Please note that all values here are machine-learned estimates of the indicated method's results, not actual calculations or measurements. Some random noise has been added.

Here the segregation energy per dopant atom for the Sn (white tin)/Si(001) heterointerface hosting substitutional P (remark: an idealized interface) is given by ML-r²SCAN as -0.97 eV.
The value we adopt for the ML-r²SCAN interfacial segregation energy of the Zn-on-Si substitution sitting between the V3Si film and the SiGe(001) surface (remark: an idealized interface) is -1.1 eV.
The table lists the ML-r²SCAN minimum segregation energy (interface minus semiconductor interior, at the most favourable site) for an extra Mo atom between lattice sites at the interface between Mo (bcc) and Si(001) (remark: an idealized interface) as -2.63 eV.
Note on an interstitial Cr atom placed at the Ca-on-Si(001) interface (remark: an idealized interface): interfacial segregation energy with ML-r²SCAN is -1.81 eV.
With ML-r²SCAN, the segregation energy (minimum dopant energy over interface sites minus its energy within the semiconductor) for the Pd_i defect sitting between the NiAs film and the Ge(001) surface (remark: an idealized interface) is -1.4 eV.
Modelling a-Si0.6Ca0.4O1.16N0.29 on SiGe(001) with a single Ag interstitial at the interface (remark: an idealized interface; a learned potential made the glass) with ML-r²SCAN, one finds that the solute segregation energy (energy with the dopant at its preferred interface site less that with it in the semiconductor) is -2.00 eV.
Within ML-r²SCAN, the segregation energy per dopant atom for substitutional Zn in the interfacial region of Zr5Ge3/SiGe(110) (remark: an idealized interface) comes to -1.33 eV.
With the ML-r²SCAN functional, the segregation energy (final minus initial energy as the dopant leaves the semiconductor interior for the best interface site) for a single Ga atom replacing Si located at the Si(001)/Ti3Sb (relaxed from COD 1531827) boundary (remark: an idealized interface) works out to -0.9 eV.
